Predictions of a model fitted to DFT for real and hypothetical materials (not first-principles results):

When monoclinic MgSiN2 (P21/c) is calculated with ML-r2SCAN+rVV10, the total magnetic moment per atom is 0.000 μB per atom.
When Nb3Co3HgMo6S14 (R-3) is calculated with ML-r2SCAN meta-GGA, the total magnetic moment per atom is 0.001 μB per atom.